Estimates for ideal, clean interfaces

CuScO2(11-20) grown on KMgH3(110)
functional: surrogate r²SCAN+rVV10
work of separation per unit area: 1.15 J/m²

hexagonal C(0001) grown on Y5Si3(0001)
functional: surrogate r²SCAN+rVV10
work of separation per unit area: 0.99 J/m²

V3Si(100) grown on NbAs(103)
functional: surrogate r²SCAN+rVV10
work of separation per unit area: 3.05 J/m²

ZrTe(10-10) grown on Bi2O2Te(101)
functional: surrogate r²SCAN+rVV10
remark: this method failed a lab check: work of separation
work of separation per unit area: 0.34 J/m²